Estimates for ideal, clean interfaces

CuPd(110) on Sc-ended ScB2(0001) (aluminium diboride structure) by ML-estimated r2SCAN+rVV10 (remark: this method has passed no lab check, and failed one on pairs that react) → work of separation 4.11 J/m²
hexagonal carbon(0001)/NaInSe₂(112̄0) by ML-estimated r2SCAN+rVV10 (remark: this method failed a lab check: work of separation) → work of separation 0.23 J/m²
ruthenium aluminide (110) on top of Sc-terminated aluminium diboride-structured scandium diboride (112̄1) by ML-estimated r2SCAN+rVV10 (remark: this method has passed no lab check, and failed one on pairs that react) → work of separation 2.79 J/m²
cerium(001) on top of N-terminated antiperovskite-structured Ti₃AlN(001) by ML-estimated r2SCAN+rVV10 (remark: this method has passed no lab check, and failed one on pairs that react) → work of separation 2.32 J/m²
TiIr₃(110)/Mo₃Ga(110) by ML-estimated r2SCAN+rVV10 → work of separation 6.38 J/m²
hafnium(0001) on top of MnP-structured platinum silicide (111) by ML-estimated r2SCAN+rVV10 (remark: this method has passed no lab check, and failed one on pairs that react) → work of separation 4.09 J/m²
nickel carbide (112̄3)/Zr₃AlN(001) by ML-estimated r2SCAN+rVV10 → work of separation 4.01 J/m²
zirconium(0001) on top of B-terminated CuAl2-structured ditungsten boride (001) by ML-estimated r2SCAN+rVV10 (remark: this method has passed no lab check, and failed one on pairs that react) → work of separation 4.72 J/m²
Cmcm TiSi2(021) on F-43m AlP(110) by ML-estimated r2SCAN+rVV10 (remark: this method failed a lab check: work of separation) → work of separation 1.39 J/m²
molybdenum monoboride (001)/NdGa₂(0001) by ML-estimated r2SCAN+rVV10 → work of separation 3.31 J/m²
Fm-3m Co2MnSi(111) on P63/mmc NbSe2(0001) by ML-estimated r2SCAN+rVV10 → work of separation 2.03 J/m²
molybdenum disilicide (001)/potassium zinc fluoride (100) by ML-estimated r2SCAN+rVV10 (remark: this method failed a lab check: work of separation) → work of separation 1.06 J/m²